1. Hg2CdO2(SeO4) [P-1, No. 2]: ML-r2SCAN meta-GGA elastic modulus c12 44 GPa